Surrogate-model predictions.

formula, symmetry, theory, remark, result
Sr-Au-Ga compound Sr4AuGa, P4/mmm, ML-r²SCAN+rVV10, -, Drude plasma energy ħΩ_p 3.15 eV
Si0.17As0.16Te0.2Se0.47 glass, -, ML-hybrid DFT (HSE06), a learned potential made the glass, estimated Eg excluding tail states 2.12 eV